Surrogate-model predictions

Q: What does surrogate HSE06 give for the Li_i–Na_i center in gallium antimonide (remark: shallow levels aren't counted)?
A: The E_CBM - E(0/2+) is 0.13 eV.

Task: estimate the ML-HSE06 result for the C_Al–Mg_Al center in θ-alumina (remark: shallow levels aren't counted).
Answer: E_CBM - E(−/0) 1.45 eV

Q: What does ML-HSE06 give for the C_i–Li_i center in carbon in Fd-3m (remark: shallow levels aren't counted)?
A: The E_CBM - E(0/+) is 3.15 eV.

Task: estimate the ML-predicted HSE06 result for Pt on Si's site next to a vacancy of Si in 3C-SiC in F-43m (remark: shallow levels aren't counted).
Answer: E_CBM - E(2−/−) 0.44 eV

Task: estimate the ML-predicted HSE06 result for Cu on Mg's site next to Mn on Mg's site in MgO in Fm-3m (remark: shallow levels aren't counted).
Answer: E_CBM - E(2−/−) 0.45 eV

Task: estimate the ML-predicted HSE06 result for the C_O–F_O center in hexagonal germanium dioxide (remark: shallow levels aren't counted).
Answer: E_CBM - E(−/0) 1.87 eV

Q: What does ML-predicted HSE06 give for the O_P–Ti_Ga center in gallium phosphide (remark: shallow levels aren't counted)?
A: The E_CBM - E(2−/−) is 0.01 eV.

Q: What does ML-HSE06 give for the Ca_La–Hf_La center in hexagonal lanthanum oxide in P-3m1 (remark: shallow levels aren't counted)?
A: The E_CBM - E(2−/0) is 0.35 eV.

Task: estimate the surrogate HSE06 result for the Cl_Se–Sn_Zn center in zinc selenide (remark: shallow levels aren't counted).
Answer: E_CBM - E(0/+) 0.03 eV

Task: estimate the ML-HSE06 result for As on Ca's site next to interstitial O in CaF2 in Fm-3m (remark: shallow levels aren't counted).
Answer: E_CBM - E(0/+) 5.89 eV

Q: What does surrogate HSE06 give for Si on Ga's site next to interstitial Ni in wurtzite GaN in P63mc (remark: shallow levels aren't counted)?
A: The E_CBM - E(2+/3+) is 3.01 eV.

Q: What does ML-predicted HSE06 give for the In_Hf–La_Hf center in ordered Hf0.5Zr0.5O2 in Pc (atomically ordered alloy) (remark: shallow levels aren't counted)?
A: The E_CBM - E(+/2+) is 5.18 eV.

Q: What does ML-HSE06 give for the Cl_i–Fe_i center in silicon (remark: shallow levels aren't counted)?
A: The E_CBM - E(0/+) is 0.16 eV.

Q: What does surrogate HSE06 give for the Ag_Al–Cl_i center in aluminum nitride (remark: shallow levels aren't counted)?
A: The E_CBM - E(−/0) is 3.95 eV.

Q: What does ML-HSE06 give for the Cu_Zr–Ti_Zr center in monoclinic zirconia (remark: shallow levels aren't counted)?
A: The E_CBM - E(2−/−) is 3.22 eV.

Q: What does estimated HSE06 give for Cu on Sr's site next to interstitial N in tetragonal SrTiO3 in I4/mcm (remark: shallow levels aren't counted)?
A: The E_CBM - E(2+/3+) is 2.66 eV.